Estimated by a model fitted to DFT

monoclinic HfO$_{2}$ in P2$_{1}$/c, No. 14, Be$_{Hf}$-Na$_{Hf}$
functional: ML-HSE06
remark: shallow levels aren't counted
transition level above valence band (-3/-5): 2.58 eV

2H-MoS2 in P63/mmc, interstitial Mn next to interstitial N
functional: estimated HSE06
remark: shallow levels aren't counted
transition level above valence band (+2/+1): 0.15 eV

monoclinic ordered Hf$_{0.5}$Zr$_{0.5}$O$_{2}$ in Pc, No. 7, Al$_{Hf}$-W$_{Hf}$, modeled as an ordered alloy
functional: surrogate HSE06
remark: shallow levels aren't counted
transition level above valence band (-1/-2): 4.85 eV

sapphire (Al$_{2}$O$_{3}$), As$_{Al}$-As$_{O}$
functional: ML-predicted HSE06
remark: shallow levels aren't counted
transition level above valence band (-1/-3): 6.61 eV

c-In$_{2}$O$_{3}$, Fe$_{In}$-F$_{i}$
functional: estimated HSE06
remark: shallow levels aren't counted
transition level above valence band (0/-1): 1.26 eV

wurtzite AlN in P63mc, Y on Al's site next to interstitial Mn
functional: estimated HSE06
remark: shallow levels aren't counted
transition level above valence band (+3/+2): 0.71 eV

GaN, F$_{N}$-Y$_{Ga}$
functional: surrogate HSE06
remark: shallow levels aren't counted
transition level above valence band (+2/0): 2.54 eV

rhombohedral perovskite LaAlO$_{3}$, As$_{O}$-Y$_{Al}$
functional: surrogate HSE06
remark: shallow levels aren't counted
transition level above valence band (+7/+5): 0.5 eV

beta-Ga$_{2}$O$_{3}$, As$_{O}$-Mo$_{Ga}$
functional: ML-HSE06
remark: shallow levels aren't counted
transition level above valence band (+7/+6): 0.39 eV

monoclinic InGaZnO$_{4}$ in P2/m, No. 10, B$_{In}$-Ga$_{Zn}$, modeled as an ordered alloy
functional: ML-predicted HSE06
remark: shallow levels aren't counted
transition level above valence band (+2/+1): 0.04 eV

MgO in Fm-3m, La on Mg's site next to interstitial Cl
functional: ML-estimated HSE06
remark: shallow levels aren't counted
transition level above valence band (+2/+1): 2.67 eV